compound; space group; system; method; result
(10-12) YCo2Al9 surface; No. 191; -; ML-r2SCAN; adsorption energy of F by r2SCAN -2.27 eV
(110) LiPr2Pt2 surface; No. 127; -; ML-RPBE; adsorption energy of N by RPBE -0.42 eV
(01-11) NiRhRu3 surface; No. 156; -; an ML model of the study of adsorption in HSE06+D4 (starting from r²SCAN's structures); adsorption energy of S by HSE06+D4 -2.75 eV
(0001) YCr3Zn2C2 surface; No. 156; -; ML-r2SCAN; adsorption energy of OOH by r2SCAN 1.56 eV
(10-10) NaLaO2 surface; No. 186; -; an ML model of the study of adsorption in HSE06+D4 (starting from r²SCAN+rVV10's structures); adsorption energy of O by HSE06+D4 1.93 eV
(100) Zr4BP3 surface; No. 221; -; ML-RPBE; adsorption energy of CO by RPBE -1.03 eV
(102) Sc2MgHf surface; No. 123; -; ML-r2SCAN; adsorption energy of O by r2SCAN -3.87 eV
Zn5Cd5Te4S4; I4/m; (110) surface; ML-r2SCAN; adsorption energy of O by r2SCAN 1.04 eV
(001) Pb3Er8Bi5Te24 surface; No. 8; -; ML-RPBE; adsorption energy of COOH by RPBE 0.02 eV
TmFeSb; F-43m; (111) surface; ML-r2SCAN; adsorption energy of H by r2SCAN -1.10 eV
PbRh3Te4; Pm-3m; (110) surface; ML-r2SCAN; adsorption energy of CH3 by r2SCAN 0.88 eV
BaPt2Ge2; C2/m; (11-2) surface; ML-RPBE; adsorption energy of H by RPBE -0.02 eV
(11-21) PrNiSb surface; No. 189; -; an ML model of the study of adsorption in HSE06+D4 (starting from r²SCAN's structures); adsorption energy of H by HSE06+D4 -1.09 eV
(301) Pt5Mg4 surface; No. 139; -; ML-RPBE; adsorption energy of HCOO by RPBE -1.77 eV
Y2NiAl; P21/m; (10-1) surface; ML-BEEF-vdW, on RPBE's structures; adsorption energy of CH3 by BEEF-vdW 0.14 eV
(013) Sc3Ge2 surface; No. 51; -; ML-RPBE; adsorption energy of H by RPBE -1.05 eV
(10-10) Zr2CO2 surface; No. 164; -; an ML model of the study of adsorption in HSE06 (starting from r²SCAN's structures); adsorption energy of H by HSE06 -0.67 eV
(100) Au7GeBi2 surface; No. 115; -; an ML model of the study of adsorption in HSE06+D4 (starting from r²SCAN's structures); adsorption energy of S by HSE06+D4 -0.59 eV
(110) HfZrFe2 surface; No. 221; -; ML-r2SCAN; adsorption energy of O by r2SCAN -2.80 eV
(20-1) MoAs2 surface; No. 12; -; ML-r2SCAN; adsorption energy of H by r2SCAN 0.01 eV
(112) SmPd2Sn2 surface; No. 129; -; ML-r2SCAN; adsorption energy of H by r2SCAN -0.33 eV
(101) Ag2BeSnTe4 surface; No. 82; -; ML-RPBE; adsorption energy of H by RPBE 0.40 eV
(0001) Hf4Ta3Bi2B12 surface; No. 166; -; an ML model of the study of adsorption in HSE06 (starting from r²SCAN's structures); adsorption energy of O by HSE06 2.29 eV
(11-21) HfZn2 surface; No. 180; -; ML-RPBE; adsorption energy of H by RPBE -0.67 eV
(113) Co3IrPt2 surface; No. 123; -; ML-RPBE; adsorption energy of CH3 by RPBE 0.66 eV
(001) Si5InSe2 surface; No. 139; -; an ML model of the study of adsorption in HSE06+D4 (starting from r²SCAN+rVV10's structures); adsorption energy of CO by HSE06+D4 -0.13 eV
Mn2Cr(GdO3)3; C2/c; (310) surface; an ML model of the study of adsorption in HSE06 (starting from r²SCAN's structures); adsorption energy of OH by HSE06 -0.49 eV
(210) SbNiAs surface; No. 62; -; ML-RPBE; adsorption energy of OH by RPBE 0.41 eV
(031) RhPd2Ge3 surface; No. 62; -; ML-RPBE; adsorption energy of H by RPBE -0.06 eV
(10-13) LuTaN2 surface; No. 194; -; an ML model of the study of adsorption in HSE06+D4 (starting from r²SCAN+rVV10's structures); adsorption energy of S by HSE06+D4 -3.40 eV
(0001) Ag2PtTeO6 surface; No. 163; -; an ML model of the study of adsorption in HSE06 (starting from r²SCAN's structures); adsorption energy of NH3 by HSE06 -0.81 eV
Cs2AuBi; Cmcm; (010) surface; an ML model of the study of adsorption in HSE06 (starting from r²SCAN's structures); adsorption energy of O by HSE06 1.07 eV